Task: estimate the ML-r2SCAN with HSE06 band edges result for the Ti3Pt5/ZnO (000-1) metal-semiconductor junction (remark: this method failed a lab check).
Answer: Schottky barrier Φ_n 0.4 eV